Neural-network predictions for real and hypothetical materials (not first-principles results).

Q: What does ML-r2SCAN+rVV10 with HSE06 band edges give for Au(111)/ThO₂(110) (fluorite type)?
A: The n-type barrier height is 4.3 eV.

Task: estimate the ML-DFT-r2SCAN result for SiO₂/HfO₂ (amorphous, oxide dipole layer with Gd/Ba = 75/25) (remark: a learned potential made the glass; this method failed a lab check; the HfO2 is largely crystalline).
Answer: threshold-voltage change (ΔV_TH) -0.75 V

Task: estimate the ML-DFT-r2SCAN result for a Ti₃Y electrode on a-ZrO₂ (remark: a learned potential made the glass).
Answer: ideal work of separation with unrelaxed surfaces 4.6 J/m²

Q: What does ML-r2SCAN with HSE06 band edges give for N_O in Ba1 O9 Si4 in P6̄c2, no. 188 (remark: further charges may be stable)?
A: The ε(0/1−) − E_v is 2.2 eV.

Task: estimate the ML model of the study of a defect (r2SCAN, against HSE06's band edges, with one trapped carrier's self-interaction removed) result for Cs_Sr in O1 Sr1 in P6₃/mmc, no. 194 (remark: further charges may be stable).
Answer: defect formation energy for a midgap Fermi level, minimized over the allowed atomic chemical potentials 0.5 eV

Q: What does ML-DFT-HSE06 give for ordered Sr₀.₂₅Ca₀.₇₅F₂ in Pm3̄m, no. 221?
A: The predicted E_gap is 9.1 eV.

Task: estimate the ML-r2SCAN+rVV10 with HSE06 band edges result for Se on Te's site in Cu2Al2Te3S in C2 (in the growth that favours it most) (remark: further charges may be stable).
Answer: defect formation energy at mid-gap 0.1 eV

Task: estimate the ML-DFT-r2SCAN result for Ba3 Ir4 Y7 in C2/m, no. 12.
Answer: ΔH_f -0.5 eV atom⁻¹

Task: estimate the ML-r2SCAN with HSE06 band edges result for V_O in B2 Cs2 I4 K4 O5 Rb2 in P1̄, no. 2 (remark: further charges may be stable).
Answer: ε(1+/0) − E_v 2.2 eV

Q: What does ML-DFT-HSE06 give for amorphous Ge₃₂S₆₀Se₈ (remark: a learned potential made the glass)?
A: The predicted energy gap excluding band tails is 2.9 eV.

Task: estimate the ML-DFT-r2SCAN result for the S1 Zn1(112̄) surface in C2/c, no. 15.
Answer: γ_surf 0.4 J/m²

Q: What does ML-r2SCAN+rVV10 give for Cu3 Ni1 Se4 in I4̄2m, no. 121?
A: The shear elastic modulus is 14 GPa.

Task: estimate the ML-DFT-r2SCAN result for Fe1 Ga4 Nb1 Sn2 Sr1 in Cm, no. 8.
Answer: bulk modulus B_0 69 GPa

Task: estimate the ML-r2SCAN with HSE06 band edges result for the Fe₃Si–In₂AsP(001) interface (remark: this method failed a lab check).
Answer: n-type barrier height 0.0 eV

Task: estimate the ML-r2SCAN with HSE06 band edges result for the V₂Ga₅–diamond(100) interface (remark: this method failed a lab check).
Answer: n-type barrier height 4.2 eV

Q: What does ML-r2SCAN+U give for Mn1 O4 Pb1 Sr1 in Pnma, no. 62?
A: The ΔH_f is -2.1 eV atom⁻¹.